ML-r2SCAN+rVV10 gives CBi2 in P-3, trigonal an estimated band gap of 0.0 eV.

ML-r2SCAN with HSE06's shift gives non-crystalline In16.3Y13.9B10.6O55N4.1 (remark: a learned potential made the glass; this method failed a lab check) an estimated Tauc gap of 3.5 eV.

ML-r²SCAN predicts that crystalline NbW on an a-HfSiO4 substrate (remark: a learned potential made the glass; this method failed a lab check) has an effective work function of 4.2 eV.

an ML model of a dielectric-dependent hybrid with spin–orbit coupling gives β-In0.5Ga1.5O3/β-Al1.25In0.5Ga0.25O3 on β-Ga2O3(−201) (remark: this method failed a lab check) an electron barrier from the first layer into the second of 0.8 eV.

ML-r²SCAN gives K2PdF6 in Fm-3m, cubic a mean electron effective mass of 2.5 m_e.

ML-r2SCAN with HSE06 band edges predicts that interstitial H in SrHfN2 in R-3m (remark: further charges may be stable) has a transition level above valence band (+1/0) of 1.2 eV.

ML-r²SCAN gives a (1 1 0)-oriented surface of YCo2RhGa2 in Imma, orthorhombic a work function of 3.9 eV.

ML-r²SCAN predicts that KScSe2 in R-3m has a static dielectric constant of 13.